Estimated by a model fitted to DFT

| formula | symmetry | system | method | result |
|---|---|---|---|---|
| hafnon, HfSiO4 | - | substitutional Nb on the Si sublattice paired with W replacing a Si atom | ML-estimated HSE06 | E_B (neutral) 0.54 eV |
| monoclinic HfO2 | - | Be_Hf-Cu_i pair | ML-predicted HSE06 | binding energy in the neutral charge state 7.19 eV |
| zinc-blende InP | - | nearest-neighbor pair of interstitial Li and the P vacancy | ML-HSE06 | binding energy of the neutral pair 1.06 eV |
| 4H-SiC | - | 1NN complex of interstitial C with Zn substituting for Si | ML-predicted HSE06 | complex binding energy with E_F at the conduction band's bottom -0.12 eV |
| α-Ge | - | chromium interstitial beside a Ru_Ge substitution | estimated HSE06 | binding energy (positive if they attract) (Ru_Ge(0) + Cr_i(0) → Ru_Ge–Cr_i(0)) 0.97 eV |
| α-Al2O3 | - | nearest-neighbour pair of one Sn atom in place of a host Al atom and the Hf_Al substitutional defect | ML-HSE06 | charge-neutral pair binding energy 2.62 eV |
| wurtzite AlN | P63mc | complex of an extra H atom between lattice sites and Mo occupying one Al site at nearest-neighbour separation | ML-estimated HSE06 | pair binding energy (Mo_Al(+3) + H_i(+1) → Mo_Al–H_i(+4)) -1.6 eV |
| ZrO2 | P42/nmc | Co migration by the interstitial mechanism, tetragonal, charge +1 | estimated HSE06 | hopping barrier for long-range diffusion 1.55 eV |